Ca2SnS4 (Ama2), (010) surface, from the bulk band edges by ML-r2SCAN+rVV10 → VBM depth below vacuum 5.45 eV